CuYBaTe2S (Cmcm, #63) by ML-r2SCAN and r2SCAN+rVV10 → clamped-ion dielectric permittivity ε(∞) 7.8
Al2GeTe (P-4m2, #115) by ML-r2SCAN+rVV10 → effective mass of holes 0.4 mₑ
LaBi3Cr4O12 (P41) by ML-r2SCAN+U, with HSE06's ε∞ → low-frequency dielectric constant 37
Bi2BaF12 (P-1, #2) by ML-r2SCAN+rVV10 → effective mass of holes 20 mₑ